zirconium tungsten oxide (ZrW₂O₈) in P3̄m1, No. 164 was studied in ML-HSE06, where its ε∞ equals 3.4.
barium calcium selenide (Ba₂CaSe₃) in Cc, No. 9 was studied in ML-r²SCAN, where its ε∞ (r2SCAN) equals 4.8.
Within ML-HSE06, cesium rhenium sulfide (Cs₄Re₆S₁₃) in Pm, No. 6 is found to have an ε∞ of 6.0.
Cr₄Bi₄Se₃S₉ in R3̄, No. 148 was studied in ML-HSE06, where its ε∞ equals 11.
BeB₂S₄ in I4̄2d, No. 122 was studied in ML-r²SCAN, where its ε∞ (r2SCAN) equals 6.0.
SrTi₃(BO₃)₄ in C2, No. 5 was studied in ML-r2SCAN+U and HSE06, where its ε∞ equals 3.7.
calcium titanium oxide (Ca₆TiO₈) in C2, No. 5 was studied in ML-r²SCAN, where its ε∞ (r2SCAN) equals 3.7.
Within ML-r²SCAN, rubidium scandium oxide (RbScO₂) in P6₃/mmc, No. 194 is found to have an ε∞ of 3.8.
Within ML-HSE06, zirconium calcium oxide (ZrCaO₄) in C2/m, No. 12 is found to have an ε∞ of 3.5.
Within ML-r2SCAN+U and HSE06, cesium iron molybdenum oxide (Cs₄FeMo₃O₁₂) in Cc, No. 9 is found to have an ε∞ of 2.9.
Within ML-r2SCAN and r2SCAN+rVV10, ZnP₃SeS₅ in Cmce, No. 64 is found to have an ε∞ of 5.5.
Within ML-PBE0, potassium rhenium oxide (KReO₄) in Cmc2₁, No. 36 is found to have an ε∞ of 2.6.
Within ML-r²SCAN, BiSbSe₃ in Pnma, No. 62 is found to have an ε∞ (r2SCAN) of 14.
W2MoSe6 in Cmcm was studied in ML-r²SCAN, where its ε∞ (r2SCAN) equals 12.
Ba₂Y₂B₂O₇ in C2/m, No. 12 was studied in ML-HSE06, where its ε∞ equals 3.9.
erbium molybdenum oxide (ErMoO₄) in I4₁22, No. 98 was studied in ML-HSE06, where its ε∞ equals 4.4.
Cs₅U₂S₄ICl₈ in Immm, No. 71 was studied in ML-HSE06, where its ε∞ equals 3.1.
Si(SO₃)₂ in P2₁/c, No. 14 was studied in ML-HSE06, where its ε∞ equals 2.8.
Within ML-HSE06, Rb₃Ce(PO₄)₂ in P2₁/m, No. 11 is found to have an ε∞ of 2.6.
beryllium aluminum zinc sulfide (BeAl₄ZnS₈) in I4̄, No. 82 was studied in ML-r2SCAN and r2SCAN+rVV10, where its ε∞ equals 4.8.
ErCrTeO₆ in P3̄1c, No. 163 was studied in ML-r2SCAN+U and HSE06, where its ε∞ equals 3.8.
HfAs₂O₇ in Cc, No. 9 was studied in ML-r²SCAN, where its ε∞ (r2SCAN) equals 3.0.
cesium iron ruthenium oxide (Cs₄FeRuO₆) in Amm2, No. 38 was studied in ML-HSE06, on the structure from r2SCAN+U, where its ε∞ (HSE06) equals 3.6.
Sb4TeSe3Br4 in Pmmn was studied in ML-r2SCAN+rVV10 and HSE06, where its ε∞ equals 9.